Machine-learning estimates, not calculations

ML-estimated r²SCAN+rVV10 gives AlF3(01-12) (R-3c) covered by CdAs2O6(10-12) (P-31m) a work of separation W_sep of 1 J m⁻². ML-estimated r²SCAN+rVV10 predicts that Fd-3m TiW(100) [bcc (100)] on P42/mnm RuO2(110) has a work of separation W_sep of 6.3 J m⁻². ML-estimated r²SCAN+rVV10 gives P63/mmc Cr2AlC(0001) on Pm-3m ScAl3(100) a work of separation W_sep of 4.4 J m⁻². ML-estimated r²SCAN+rVV10 predicts that Rb2SnCl6(100) (Fm-3m) covered by TaO2(110) (P42/mnm) (remark: this method failed a lab check: work of separation) has a work of separation W_sep of 0.7 J m⁻². ML-estimated r²SCAN+rVV10 predicts that Ni3Sn4(100) (C2/m) covered by TaB(010) (Cmcm) has a work of separation W_sep of 4.5 J m⁻². ML-estimated r²SCAN+rVV10 predicts that WSe2(0001) (P63/mmc) covered by YCuS2(100) (Pnma) has a work of separation W_sep of 0.3 J m⁻². ML-estimated r²SCAN+rVV10 gives P-6m2 NbN(10-10) on P63/mmc Na3Sb(10-10) (remark: this method failed a lab check: work of separation) a work of separation W_sep of 0.7 J m⁻². ML-estimated r²SCAN+rVV10 gives R-3m Sb(01-15) on P6422 TaSi2(10-11) a work of separation W_sep of 1.5 J m⁻². ML-estimated r²SCAN+rVV10 predicts that Ba3W2O9(11-20) (R-3c) covered by ZnF2(101) (P42/mnm) has a work of separation W_sep of 0.9 J m⁻². ML-estimated r²SCAN+rVV10 gives LaCuOS(102) (P4/nmm) covered by Be(0001) (P63/mmc) (remark: this method failed a lab check: work of separation) a work of separation W_sep of 1.4 J m⁻². ML-estimated r²SCAN+rVV10 gives I4/mmm WSi2(101) on P63/mmc Sr(0001) a work of separation W_sep of 2.3 J m⁻². ML-estimated r²SCAN+rVV10 gives Fm-3m Ir(110) on I41/a BaWO4(112) (remark: this method failed a lab check: work of separation) a work of separation W_sep of 1.1 J m⁻². ML-estimated r²SCAN+rVV10 predicts that PrOCl(001) (P4/nmm) covered by TiN(100) (Fm-3m) (remark: this method failed a lab check: work of separation) has a work of separation W_sep of 0.5 J m⁻². ML-estimated r²SCAN+rVV10 gives RuSe2(100) (Pa-3) covered by Cu(111) (Fm-3m) (remark: this method failed a lab check: work of separation) a work of separation W_sep of 1.8 J m⁻². ML-estimated r²SCAN+rVV10 predicts that Li3Sb(111) (Fm-3m) covered by BeTe(111)A (F-43m) has a work of separation W_sep of 0.9 J m⁻². ML-estimated r²SCAN+rVV10 predicts that Li3As(10-10) (P63/mmc) covered by LaCd(100) (Pm-3m) (remark: this method failed a lab check: work of separation) has a work of separation W_sep of 1.1 J m⁻². ML-estimated r²SCAN+rVV10 predicts that CrSi2(10-10) (P6222) covered by TaB(010) (Cmcm) (remark: this method failed a lab check: work of separation) has a work of separation W_sep of 5.1 J m⁻². ML-estimated r²SCAN+rVV10 predicts that C2/m NbTe2(20-1) on Fm-3m LiBr(100) (remark: this method failed a lab check: work of separation) has a work of separation W_sep of 0.2 J m⁻². ML-estimated r²SCAN+rVV10 predicts that P63/mmc GaS(0001) on I41/amd LuVO4(100) has a work of separation W_sep of 0.3 J m⁻². ML-estimated r²SCAN+rVV10 predicts that Pmn21 TaIrTe4(001) on P-3m1 Ag2BaS2(0001) (remark: this method failed a lab check: work of separation) has a work of separation W_sep of 0.5 J m⁻². ML-estimated r²SCAN+rVV10 gives GaGeTe(0001) (R-3m) covered by YH2(111) (Fm-3m) (remark: this method failed a lab check: work of separation) a work of separation W_sep of 0.5 J m⁻². ML-estimated r²SCAN+rVV10 predicts that V(100) (Im-3m) covered by CuAu(001) (P4/mmm) has a work of separation W_sep of 4.9 J m⁻². ML-estimated r²SCAN+rVV10 predicts that YSi2(11-20) (P6/mmm) covered by Mo3Ge(100) (Pm-3n) has a work of separation W_sep of 3.2 J m⁻². ML-estimated r²SCAN+rVV10 predicts that ZnO(11-20) (P63mc) covered by Ca3Ti2O7(100) (Cmc21) has a work of separation W_sep of 2.2 J m⁻².